Estimated by a model fitted to DFT

L12 NbIr<sub>3</sub>(100) on orthorhombic Gd<sub>3</sub>NbO<sub>7</sub>(010); surrogate r2SCAN+rVV10 (remark: this method failed a lab check: work of separation); work of separation 1.44 J/m²
cubic FeSi(100) on trigonal MgCl<sub>2</sub>(0001); surrogate r2SCAN+rVV10; work of separation 0.34 J/m²
Bi(0001)/Si-ended 312 MAX-type Ti<sub>3</sub>SiC<sub>2</sub>(0001) stack; surrogate r2SCAN+rVV10 (remark: this method has passed no lab check, and failed one on pairs that react); work of separation 0.7 J/m²
bcc Mo(111) on hexagonal ScB<sub>2</sub>(10-11); surrogate r2SCAN+rVV10; work of separation 3.59 J/m²
cubic LaRu<sub>2</sub>(111) on tetragonal Sr<sub>3</sub>Ti<sub>2</sub>O<sub>7</sub>(001); surrogate r2SCAN+rVV10 (remark: this method failed a lab check: work of separation); work of separation 1.18 J/m²
orthorhombic Cr<sub>3</sub>C<sub>2</sub>(001) on orthorhombic Bi<sub>2</sub>SiO<sub>5</sub>(110); surrogate r2SCAN+rVV10 (remark: this method failed a lab check: work of separation); work of separation 2.05 J/m²
Pm-3m Cu3Au(111) on Pm-3m TiRe(111); surrogate r2SCAN+rVV10; work of separation 3.79 J/m²
Pm-3m TaIr3(100) on F-43m GaP(110); surrogate r2SCAN+rVV10 (remark: this method failed a lab check: work of separation); work of separation 3.94 J/m²
cubic V<sub>3</sub>Sb(100) on MoSi2-type TaNi<sub>2</sub>(112); surrogate r2SCAN+rVV10; work of separation 4.03 J/m²
tetragonal MnIr(110) on cubic KHgF<sub>3</sub>(110); surrogate r2SCAN+rVV10 (remark: this method failed a lab check: work of separation); work of separation 2.76 J/m²
hexagonal Sr(0001) on orthorhombic K<sub>2</sub>PtS<sub>2</sub>(001); surrogate r2SCAN+rVV10 (remark: this method failed a lab check: work of separation); work of separation 0.45 J/m²
P4/mbm YB4(001) on I-42m NiSi3P4(100); surrogate r2SCAN+rVV10 (remark: this method failed a lab check: work of separation); work of separation 2.62 J/m²
monoclinic TaAs<sub>2</sub>(20-1) on WC-type MoP(0001); surrogate r2SCAN+rVV10; work of separation 4.17 J/m²
cubic YZn(100) on monoclinic Ba<sub>3</sub>As<sub>14</sub>(011); surrogate r2SCAN+rVV10 (remark: this method failed a lab check: work of separation); work of separation 1.63 J/m²
orthorhombic CaAg(111) on orthorhombic BaSi<sub>2</sub>O<sub>5</sub>(100); surrogate r2SCAN+rVV10 (remark: this method failed a lab check: work of separation); work of separation 0.85 J/m²
hexagonal ScB<sub>2</sub>(11-20) on tetragonal CrO<sub>2</sub>(100); surrogate r2SCAN+rVV10; work of separation 3.41 J/m²